These calculated values have been blurred a little, so none is exact.

Result for Hf diffusing interstitially in MoS<sub>2</sub> (P6<sub>3</sub>/mmc, bulk 2H, charge state 0) (remark: In r2SCAN a form with the displaced host atom further from the guest, or the host further rearranged, lies up to 0.3 eV below the lowest compact form; If the spin changes on the way, to 2 unpaired electrons, the barrier in r2SCAN could be as low as 1.14 eV), approximate DFT-r2SCAN level, ΔE<sub>m</sub> for migration in the (0 0 1) plane: 1.49 eV.
The approximate DFT-HSE06 prediction for the barrier to long-range migration in three dimensions of Ta diffusing interstitially in Al<sub>5</sub>O<sub>12</sub>Y<sub>3</sub> (Ia-3d, garnet, charge state +5) (remark: In r2SCAN a form with the displaced host atom further from the guest, or the host further rearranged, lies up to 0.5 eV below the lowest compact form) is about 1.92 eV.
Turning to P diffusing interstitially in SeZn (F-43m, zinc-blende, charge state -1), the approximate DFT-HSE06 barrier to long-range migration in three dimensions amounts to about 0.42 eV.
At the approximate DFT-r2SCAN level, the barrier to long-range migration in three dimensions for Co diffusing interstitially in AsB (F-43m, zinc-blende, charge state +1, unpaired electrons: 2) is 1.27 eV.
Approximate DFT-r2SCAN ΔE<sub>m</sub> for migration in the (0 0 1) plane for Au diffusing interstitially in GaN (P6<sub>3</sub>mc, wurtzite, charge state +1): 0.80 eV.
The table lists the approximate DFT-r2SCAN barrier to long-range migration in three dimensions for diffusion of Au-site Ta via Au vacancies in Au (Fm-3m, fcc) as about 1.72 eV.
Method: approximate DFT-r2SCAN; property: barrier to long-range migration in three dimensions; structure: Ru migration by the vacancy mechanism in Cu (Fm-3m, fcc, on Cu's site, paired with a vacancy of Cu); value: about 1.1 eV.
The approximate DFT-r2SCAN result for the barrier to long-range migration in three dimensions of Au diffusing interstitially in O<sub>2</sub>Ti (I4<sub>1</sub>/amd, anatase, charge state +3) is about 1.78 eV.
Note on Ag diffusing interstitially in La<sub>2</sub>O<sub>3</sub> (P-3m1, hexagonal, charge state +1): ΔE<sub>m</sub> for migration in the (0 0 1) plane with approximate DFT-HSE06 is 1.1 eV.
For Al diffusing interstitially in SeZn (F-43m, zinc-blende, charge state +1), we find the approximate DFT-HSE06 barrier to long-range migration in three dimensions to be about 0.4 eV.
Within the approximate DFT-r2SCAN approximation, the barrier to long-range migration in three dimensions for O diffusing interstitially in Rh (Fm-3m, fcc) takes the value about 1.46 eV.
The entry for Ru diffusing interstitially in AlN (P6<sub>3</sub>mc, wurtzite, charge state +1, unpaired electrons: 1) (remark: r2SCAN's barrier changed by +0.38 eV from the smaller supercell to the larger, so it may not be converged in the cell's size; The lowest form's or the saddle's largest moves, in the smaller cell and then in HSE06, add up to over 0.8 Å, so HSE06's value is less sure) records the approximate DFT-HSE06 ΔE<sub>m</sub> for migration in the (0 0 1) plane as 1.7 eV.
The approximate DFT-r2SCAN functional places the barrier to long-range migration in three dimensions for B migration by the interstitial mechanism in AlAs (F-43m, zinc-blende, charge +1) at about 0.0 eV.
Our approximate DFT-r2SCAN estimate of the barrier to long-range migration in three dimensions for Br diffusing interstitially in FOY (R-3m, rhombohedral, charge state +1) is 1.63 eV.
In this work, the barrier to long-range migration in three dimensions for Ta diffusing interstitially in Ge (Fd-3m, diamond-cubic, charge state +2, unpaired electrons: 3) at the approximate DFT-HSE06 level is 1.7 eV.
If you need the migration barrier along [0 0 1] for Zr diffusing interstitially in O<sub>2</sub>Si (P3<sub>2</sub>21, α-quartz, charge state +2, unpaired electrons: 2), approximate DFT-r2SCAN gives 0.15 eV.
The short answer is that the approximate DFT-r2SCAN migration barrier along [0 0 1] for Ta migration by the interstitial mechanism in HfSiO4 (I41/amd, zircon-type, charge +2, unpaired electrons: 1) is 0.48 eV.
